# Estimates from a network trained on simulations for real and hypothetical materials (not simulated directly)

With ML-r²SCAN, we obtain for crystalline MoWC2 on amorphous SiO2 (remark: a learned potential made the glass) a unrelaxed work of separation of 0.56 J/m². Calculations on the Sr(111)/LiNbO3(11−20) interface with ML-r2SCAN+rVV10 (remark: this method failed a lab check) yield a work of separation of 1.56 J/m². Calculations on monoclinic F6Rb2RuTl [C2/m, No. 12] with ML-r²SCAN yield a hole mass of 28.0 m_e. With ML-r2SCAN+rVV10, we obtain for RbPuSnSe3 [P21/m] a hole mass of 1.91 m_e. With ML-r²SCAN, we obtain for monoclinic BiO19Ta7 [Pc, No. 7] a bulk modulus of 149 GPa. Calculations on tetragonal Cu4MoNb4Si4 [I4/m, No. 87] with ML-r²SCAN yield a bulk modulus of 198 GPa. Calculations on silver containing dissolved hydrogen at 550 kelvin with ML-r²SCAN yield a free energy of segregation to grain boundaries of 0.00 eV. With ML-r²SCAN, we obtain for monoclinic Ir3Mg4Ni2 [C2/m, No. 12] a plasma frequency of 3.46 eV.